Values estimated by a neural network for possibly hypothetical materials (not calculations).

Task: estimate the ML-r2SCAN+rVV10 result for a-HfLaOxNy (Hf:La = 93:7, O:N = 82:18) (remark: a learned potential made the glass).
Answer: formation energy per atom (E_form) -3.4 eV/atom

Task: estimate the ML-r2SCAN+rVV10 result for Rh(111) on LaPO4(010) (monazite structure) (remark: this method failed a lab check).
Answer: work of interfacial separation per unit area 0.8 J m⁻²

Q: What does ML-hybrid DFT (HSE06) give for Cu2ZnGeTe2S2 (C2)?
A: The optical permittivity ε_opt is 9.

Task: estimate the ML-DFT (r2SCAN) result for amorphous Ni60Co31Nb9 (remark: a learned potential made the glass; the modulus is about 15% above a fully relaxed glass's).
Answer: modulus of elasticity in tension 143 GPa

Q: What does ML-r2SCAN+rVV10 with HSE06 band edges give for BiOBr monolayer supported on PdBi2 (remark: this method failed a lab check)?
A: The Schottky barrier to the conduction band is -0.4 eV.

Q: What does ML-DFT (r2SCAN) give for the neutral O vacancy (V_O) in Ac3Fe3Cu2O10 (R-3, no. 148) (under oxygen-rich conditions)?
A: The formation enthalpy is 4.0 eV.

Task: estimate the ML-DFT (r2SCAN) result for Al2O3 with a Ni3Lu overlayer (remark: a learned potential made the glass).
Answer: W_sep (unrelaxed) 2.4 J m⁻²

Task: estimate the ML-r2SCAN+rVV10 result for Pd(111) on B-ended NbB2(0001) (aluminium diboride structure) (remark: this method failed a lab check).
Answer: work of interfacial separation per unit area 4.0 J m⁻²

Task: estimate the ML-r2SCAN+rVV10 result for Pd(111) deposited on Ru(0001), lattice match 4 (remark: this method failed a lab check).
Answer: interface separation energy 4.8 J m⁻²

Q: What does ML-r2SCAN+rVV10 with HSE06 band edges give for the CaS(100)/AlSb(100) heterointerface?
A: The valence band offset ΔEv (positive if lower in AlSb) is -2.4 eV.

Q: What does ML-r2SCAN with HSE06 band edges give for W on Nb's site in Ca2LaNbO6 (R3) (remark: further charges may be stable)?
A: The (1−/0) thermodynamic transition level above the valence band edge is 4.5 eV.

Task: estimate the ML-r2SCAN+rVV10 result for C18H24N2O10S2 (P-1, no. 2).
Answer: electron band mass 6 m0